crystal  functional  remark  result
orthorhombic PtGeSe(010) covered by tetragonal BiOCl(001)  ML-r2SCAN+rVV10 with HSE06 band edges  -  VBO (BiOCl relative to PtGeSe) -2.49 eV
hexagonal Ru(0001)/cubic LaZn(110), fit 2  ML-r2SCAN+rVV10  this method failed a lab check  interfacial work of separation 3.46 J/m²